Neural-network predictions for known or invented materials

Calculations on monoclinic Ba3Ca2Ge2N6 (space group C2/c, #15) with ML-HSE06 yield an estimated band gap of 2.63 eV. Calculations on orthorhombic Mg3TlAgSnSe7 (space group Pbcm, #57) with ML-DD-r²SCANH with spin-orbit coupling yield an estimated band gap of 1.38 eV. Calculations on RbLi3Se2 (space group P-3m1) with ML-HSE06 yield an estimated band gap of 3.43 eV. With ML-HSE06, we obtain for rhombohedral Ba2CaTl2Ru2O10 (space group R3m, #160) an estimated band gap of 0.89 eV. Calculations on monoclinic Pb3SiO5 (space group P2_1, #4) with ML-HSE06 yield an estimated band gap of 3.50 eV. With ML-HSE06, we obtain for tetragonal LaNiScSnSb (space group P4/nmm, #129) an estimated band gap of 0.00 eV. Calculations on Be2PN3 (space group Pnma) with ML-HSE06 yield an estimated band gap of 5.85 eV. With ML-HSE06, we obtain for PbTeSe2 (space group P4/mmm) an estimated band gap of 0.00 eV.